ML estimates for known or invented materials

When 2L-MnBi2Te4 is calculated with ML-r2SCAN+rVV10 (remark: this method failed a lab check), the interlayer separation energy is 0.301 J/m^2.

When bilayer Y4Te3Se3 is calculated with ML-r2SCAN+rVV10 (remark: this method failed a lab check), the interlayer separation energy is 0.274 J/m^2.

When 2L-VGeS3 is calculated with ML-r2SCAN+rVV10 (remark: this method failed a lab check), the interlayer separation energy is 0.291 J/m^2.

We ran ML-r2SCAN+rVV10 on 2L-AgAlP2Se6 (remark: this method failed a lab check) and found that its interlayer separation energy is 0.257 J/m^2.

When 2L-Pd2SbTe2 is calculated with ML-r2SCAN+rVV10 (remark: this method failed a lab check), the interlayer separation energy is 0.591 J/m^2.

We ran ML-r2SCAN+rVV10 on bilayer Ta2PtS6 (remark: this method failed a lab check) and found that its interlayer separation energy is 0.342 J/m^2.

When 2L-Bi4Te3S3 is calculated with ML-r2SCAN+rVV10 (remark: this method failed a lab check), the interlayer separation energy is 0.283 J/m^2.

When bilayer GeBi2Se4 is calculated with ML-r2SCAN+rVV10 (remark: this method failed a lab check), the interlayer separation energy is 0.302 J/m^2.

We ran ML-r2SCAN+rVV10 on 2L-PTe5 (remark: this method failed a lab check) and found that its interlayer separation energy is 0.338 J/m^2.

We ran ML-r2SCAN+rVV10 on bilayer VF4 (remark: this method failed a lab check) and found that its interlayer separation energy is 0.268 J/m^2.

We ran ML-r2SCAN+rVV10 on 2L-RuO2Br2 (remark: this method failed a lab check) and found that its interlayer separation energy is 0.276 J/m^2.

When bilayer ZnSeO3(H2O) is calculated with ML-r2SCAN+rVV10 (remark: this method failed a lab check), the interlayer separation energy is 0.267 J/m^2.